Estimated by a model fitted to DFT

{"compound": "ErMg(110) deposited on Zr3Ge(100)", "method": "ML-predicted r2SCAN+rVV10", "work of separation [J/m²]": 2.56}
{"compound": "TaN(10-10) [P-62m] deposited on ZrPtGe(001)", "method": "ML-predicted r2SCAN+rVV10", "work of separation [J/m²]": 3.4}
{"compound": "YZn(100) deposited on tetragonal PbTiO3(100)", "method": "ML-predicted r2SCAN+rVV10", "remark": "this method failed a lab check: work of separation", "work of separation [J/m²]": 2.69}
{"compound": "Cu3Au(111)–ZrSiO4(100) interface", "method": "ML-predicted r2SCAN+rVV10", "remark": "this method failed a lab check: a work of adhesion's change between two substrates", "work of separation [J/m²]": 0.81}
{"compound": "Pt2Ge(11-21) deposited on fcc Co(100)", "method": "ML-predicted r2SCAN+rVV10", "work of separation [J/m²]": 3.61}
{"compound": "SrTl(110) deposited on CoGa(110)", "method": "ML-predicted r2SCAN+rVV10", "work of separation [J/m²]": 2}
{"compound": "ScS(100) deposited on BiOF(001)", "method": "ML-predicted r2SCAN+rVV10", "remark": "this method failed a lab check: work of separation", "work of separation [J/m²]": 1.36}
{"compound": "bcc W(110) deposited on LiNbO2(0001)", "method": "ML-predicted r2SCAN+rVV10", "remark": "this method failed a lab check: work of separation", "work of separation [J/m²]": 0.88}